All results below come from a machine-learned surrogate that estimates what the named method would give; none is a calculation or measurement. Some random noise has been added.

This section concerns the PtGe2/Ge(001) interface with W at an interstitial site (remark: an idealized interface), whose best-site segregation energy (interface minus semiconductor interior) in estimated r2SCAN is about -3.43 eV.
Density functional theory with estimated r2SCAN+rVV10 puts the relaxed work of separation (cost per unit area of detaching the film, with the impurity on the more favourable face) for the Cu(111)/corundum-structured In2O3(0001) stack with C impurities at 2.5e14 cm⁻² between the layers (remark: this method failed a lab check: a work of adhesion's change between two substrates) at 1.5 J/m^2.
[estimated r2SCAN] The relaxed work of separation for Sn(100) on ReB2(11-20) with Mg at 0.58 monolayer coverage trapped beneath the film (remark: not checked against measurements) is 1.4 J/m^2.
The segregation energy (energy change on moving the dopant from inside the semiconductor to its most stable interface site) that estimated r2SCAN assigns to Se on a host lattice site located at the Si(110)/Lu boundary (remark: an idealized interface) is about -3.28 eV.
Here the interfacial work of separation (both surfaces relaxed, impurity retained by the one that binds it more strongly) for WB(112) coated with Cr(110), with Ti at an areal density of 9.1 nm^-2 at the boundary (remark: not checked against measurements) is given by estimated r2SCAN as 3.9 J/m^2.
In the case of F on As's site next to O on As's site in CuAu-I ordered InGaAs2 (P-4m2, an ordered alloy), the complex binding energy (neutral pair from neutral constituents, isolated defects minus complex) from estimated HSE06 is about 0.94 eV.
According to estimated HSE06, the interstitial-to-cluster binding energy for a single F interstitial held at a vacancy whose nearest neighbours include two Zn in diamond cubic silicon (Fd$\bar{3}$m) (remark: all defects neutral) equals about 2.79 eV.
The binding energy of the complex for neutral pair from neutral constituents (> 0 is attractive) obtained with estimated HSE06 for the Pt–Cl complex (Pt$_{i}$–Cl$_{F}$) in fluorite CaF$_2$ is about 0.80 eV.
